Estimates, from a fitted model

Each compound, then its ML-estimated enthalpy of formation [eV atom⁻¹]
Ge0.97Bi0.03, 0.03
Pd₆Cu (#62), -0.06
Be₂MgRbCs₄F₁₁, -3.37
Be₀.₅₇Zn₀.₄₃O, -2.56
Sn₆Lu₆Y (#191), -0.76
SnFeRbO₄, -1.86
K4Pm6Se11, -2.01
PdTi₂Sr₂O₈, -2.79
Ga₂S₃O₂₁Na₁₈, -2.01
NH₄InS₂O₈, -1.26
Zn(NH3)2F2, -1.00
MoNiCa₂O₆, -2.51
NbCl₃, -1.51
TbMo6S8, -0.99
CdTeO4 (Pmn21), -1.27
MgTeO₄, -1.88
Fe₀.₉₇Ga₀.₀₃Al, -0.28
FePS4, -0.43
Yb₆O, -0.88
Fe₀.₆₅Ge₀.₃₅, -0.09
Sn₂CeO₆, -2.53
Sn₂Eu₂S₇, -1.26
NaSe₂BrO₈, -0.76
ClN3, 0.56